# A fitted model's guesses for known or invented materials (not calculations)

[ML-DD-RSH-CAM] orthorhombic K₂TiO₃ (space group Cmcm), Hᵢ (remark: further charges may be stable): transition level above valence band (0/-1) = 5.83 eV